Estimated by a model fitted to DFT

At the ML-estimated HSE06 level, a nearest-neighbor pair of a Mn_i interstitial and a V_O vacancy in monoclinic HfO2 (space group P21/c) shows a binding energy (positive if they attract) (v_O(-2) + Mn_i(-1) → v_O–Mn_i(-3)) of 1.08 eV.